ML-DFT (r2SCAN) gives the V–Ru antisite pair in vanadium ruthenium boride (VRuB) in P$\bar{6}$2m (charge: 0) an energy to exchange two nearby atoms of 0.53 eV.
ML-DFT (r2SCAN) predicts that the Ba–Zn antisite pair in BaZnPF in P4/nmm (charge: 0) has an energy to exchange two nearby atoms of 5.80 eV.
ML-DFT (r2SCAN) gives Te and As on each other's sites in Mn2Ga30Te8As33 in R3c (charge: 0) an energy to exchange two nearby atoms of 0.11 eV.
ML-DFT (r2SCAN) gives the Br–Y antisite pair in Y$_{4}$N$_{3}$Br in P3m1 (charge: 0) an energy to exchange two nearby atoms of 5.48 eV.
ML-DFT (r2SCAN) gives the Pd–Si antisite pair in palladium silicide (PdSi) in Pnma (charge: 0) an energy to exchange two nearby atoms of 1.85 eV.
ML-r2SCAN+rVV10 predicts that the F–O antisite pair in VOF$_{3}$ in P2$_{1}$/c (charge: 0) has an energy to exchange two nearby atoms of 0.28 eV.
ML-DFT (r2SCAN) gives Zn and Hf on each other's sites in ZnHfN2 in P3m1 (charge: 0) an energy to exchange two nearby atoms of 1.70 eV.
ML-DFT (r2SCAN) predicts that the Ag–Y antisite pair in intermetallic La$_{2}$YAgPd in C2/m (charge: 0) has an energy to exchange two nearby atoms of 0.98 eV.
ML-r2SCAN+rVV10 predicts that the Ca–Si antisite pair in Ca$_{3}$SiO in Pm$\bar{3}$m (charge: 0) has an energy to exchange two nearby atoms of 8.42 eV.
ML-r2SCAN+rVV10 gives Ca and Zn on each other's sites in Mg2Ca2ZnTe5 in I-4m2 (charge: 0) an energy to exchange two nearby atoms of 0.91 eV.
ML-DFT (r2SCAN) gives the P–Sc antisite pair in scandium phosphide (Sc$_{2}$P) in Pnma (charge: 0) an energy to exchange two nearby atoms of 4.68 eV.
ML-DFT (r2SCAN) predicts that the La–Mg antisite pair in intermetallic LaMgTm$_{4}$ in F$\bar{4}$3m (charge: 0) has an energy to exchange two nearby atoms of 0.59 eV.
ML-DFT (r2SCAN) predicts that the Sc–Au antisite pair in intermetallic LiSc$_{2}$Au$_{3}$ in P4/mmm (charge: 0) has an energy to exchange two nearby atoms of 1.92 eV.
ML-DFT (r2SCAN) predicts that the Ge–Ti antisite pair in titanium vanadium germanide (Ti$_{3}$V$_{4}$Ge) in Pmmm (charge: 0) has an energy to exchange two nearby atoms of 0.41 eV.
ML-DFT (r2SCAN) predicts that the Si–Mo antisite pair in Si$_{3}$MoPb$_{2}$O$_{10}$ in P2$_{1}$/m (charge: 0) has an energy to exchange two nearby atoms of 2.30 eV.
ML-DFT (r2SCAN) gives C and Lu on each other's sites in Lu7Hf9TiC16 in P63mc (charge: 0) an energy to exchange two nearby atoms of 8.97 eV.
ML-DFT (r2SCAN) gives the Se–Zr antisite pair in zirconium selenide (Zr$_{5}$Se$_{4}$) in I4/m (charge: 0) an energy to exchange two nearby atoms of 4.00 eV.
ML-DFT (r2SCAN) predicts that the Sr–Rh antisite pair in strontium rhodium silicide (Sr$_{2}$RhSi$_{3}$) in Fmmm (charge: 0) has an energy to exchange two nearby atoms of 4.08 eV.
ML-DFT (r2SCAN) predicts that the Ru–Sb antisite pair in ruthenium antimonide (RuSb) in Pnma (charge: 0) has an energy to exchange two nearby atoms of 3.02 eV.
ML-DFT (r2SCAN) predicts that Ir and Pd on each other's sites in Ir2PdGe in Cm (charge: 0) has an energy to exchange two nearby atoms of -0.16 eV.
ML-DFT (r2SCAN) predicts that the Se–Bi antisite pair in lithium bismuth selenide (Li$_{7}$BiSe$_{2}$) in Ibam (charge: 0) has an energy to exchange two nearby atoms of 0.58 eV.
ML-DFT (r2SCAN) gives the C–Pb antisite pair in lead carbide (Pb$_{3}$C) in P$\bar{4}$m2 (charge: 0) an energy to exchange two nearby atoms of 3.91 eV.
ML-DFT (r2SCAN) gives the Ba–Ga antisite pair in barium gallium oxide (BaGa$_{4}$O$_{7}$) in C2/c (charge: 0) an energy to exchange two nearby atoms of 4.25 eV.
ML-DFT (r2SCAN) predicts that the S–Te antisite pair in As$_{2}$Te$_{2}$S in P$\bar{1}$ (charge: 0) has an energy to exchange two nearby atoms of 0.00 eV.
ML-DFT (r2SCAN) predicts that the Ga–Cr antisite pair in intermetallic CrGa$_{2}$ in P6/mmm (charge: 0) has an energy to exchange two nearby atoms of 1.67 eV.
ML-DFT (r2SCAN) gives Li and Gd on each other's sites in LiGdP2S6 in P-1 (charge: 0) an energy to exchange two nearby atoms of 1.01 eV.
ML-DFT (r2SCAN) predicts that the Al–Ni antisite pair in intermetallic SrNi$_{2}$Al$_{2}$ in I4/mmm (charge: 0) has an energy to exchange two nearby atoms of 1.28 eV.
ML-DFT (r2SCAN) gives the Ni–Ru antisite pair in nickel ruthenium gold oxide (NiRuAuO) in Pmma (charge: 0) an energy to exchange two nearby atoms of 0.29 eV.
ML-DFT (r2SCAN) predicts that the Cu–V antisite pair in copper vanadium arsenide (Cu$_{3}$V$_{4}$As$_{8}$) in Cm (charge: 0) has an energy to exchange two nearby atoms of 1.13 eV.
ML-DFT (r2SCAN) predicts that the In–Sr antisite pair in intermetallic SrMg$_{6}$In$_{6}$ in Immm (charge: 0) has an energy to exchange two nearby atoms of 1.21 eV.
ML-r2SCAN+rVV10 gives the S–Zr antisite pair in ZrS$_{2}$O$_{8}$ in C2/m (charge: 0) an energy to exchange two nearby atoms of 3.38 eV.
ML-DFT (r2SCAN) predicts that Si and Y on each other's sites in Y5Si3 in P63/mcm (charge: 0) has an energy to exchange two nearby atoms of 5.39 eV.